Within ML-r²SCAN, quasi-harmonic to first order, Fe₅Cr₂ in R-3m is found to have a direction-averaged linear expansion coefficient αL(300 K) computed with the r2SCAN functional of 11.2 ppm/K.
Within an ML model of a dielectric-dependent hybrid with spin–orbit coupling, the interface of PbHfO₃ with LaSc₀.₅Lu₀.₅O₃, (001) orientation, at the in-plane lattice constant of SrTiO₃ (remark: this method failed a lab check) is found to have a band offset VBM(PbHfO₃) − VBM(LaSc₀.₅Lu₀.₅O₃) of 0.40 eV.
Within ML-HSE, a palladium atom occupying an oxygen lattice site in weberite-type Sm₃TaO₇ in C222₁ (remark: further charges may be stable; 4f levels left out) is found to have a (-1/0) CTL above the VBM of 2.96 eV.
RbYCdTe₃ (101) in Cmcm was studied in ML-r²SCAN+rVV10, where its E_vac − E_VBM equals 4.85 eV.
the interface of In₀.₁₂₅Al₀.₈₇₅Sb with In₀.₆₂₅Al₀.₃₇₅As₀.₈₁₂₅Sb₀.₁₈₇₅, (001) orientation, at the in-plane lattice constant of GaSb was studied in ML-HSE06 with spin–orbit coupling (remark: this method failed a lab check), where its band offset CBM(In₀.₆₂₅Al₀.₃₇₅As₀.₈₁₂₅Sb₀.₁₈₇₅) − CBM(In₀.₁₂₅Al₀.₈₇₅Sb) equals -0.92 eV.
GeSi2P4 in C2 was studied in ML-HSE, where its estimated band gap Eg equals 1.06 eV.
The C–Bi exchange defect in Be₃BiAu₄C in Pnma (charge: 0) was studied in ML-r²SCAN, where its energy cost of swapping two nearby atoms equals 4.40 eV.
The (001) surface of Mo10Re3Al in P4/mmm was studied in ML-r²SCAN, where its workfunction equals 4.30 eV.
A zirconium atom occupying a scandium lattice site in ScSb₃Te₆ in R-3m (growth conditions most conducive to defect formation) was studied in ML-r²SCAN+rVV10 with HSE06 band edges (remark: further charges may be stable), where its formation energy with the Fermi level at midgap equals 0.46 eV.
Within ML-r²SCAN, BaMg₃In₂ (11-21) in P6₃/mmc is found to have a specific surface energy of 0.63 J m-2.
Within ML-r²SCAN, CrSbO₄ (001) in I4₁md is found to have an E_vac − E_VBM of 5.88 eV.
amorphous molybdenum-silicon-hydrogen (30 at.% Mo, 61 at.% Si and 9 at.% H, density 2.222 g/cm³) was studied in ML-r²SCAN (remark: a learned potential made the glass), where its static relative permittivity equals 17.5.
CrFe₆B₂ (111) in Immm was studied in ML-r²SCAN, where its ΔE_H* (r2SCAN) equals -0.84 eV.
Zr₃Ir₂Si₃ (112) in Cmcm was studied in ML-GGA-PBEsol, where its workfunction equals 4.32 eV.
Within ML-r²SCAN, La₂RhPd in Amm2 is found to have a bulk modulus B0 of 74 GPa.
amorphous Zn84Zr11Al5 oxynitride with 28% N was studied in ML-r²SCAN+rVV10 (remark: a learned potential made the glass), where its formation energy relative to the pure elements equals -1.52 eV per atom.